Calculated results with some random noise added

polar orthorhombic HfO2, Sr_Hf substitutional defect as a nearest neighbour of Mg on the Hf sublattice | approximate HSE06 (remark: the host may rearrange around Mg_Hf–Sr_Hf(-2)) | fixed-charge binding energy for Mg_Hf(-2) + Sr_Hf(0) → Mg_Hf–Sr_Hf(-2): 1.32 eV
diamond cubic Si (space group Fd-3m), single Si interstitial directly beside substitutional Al on the Si site | approximate HSE06 (remark: Al_Si–Si_i(+2) has rearranged away from the named sites) | binding energy of the complex formed via Al_Si(-1) + Si_i(+2) + h⁺ → Al_Si–Si_i(+2): 1.95 eV